Properties predicted by machine learning for known or invented materials

Calculations on a Lu3Fe7W2(10-11) slab [R-3m] with ML-r²SCAN yield a work function of 3.15 eV.
With ML-r²SCAN+rVV10, we obtain for Cu4SrO5 [I4/m] an energy of formation of -1.19 eV per atom.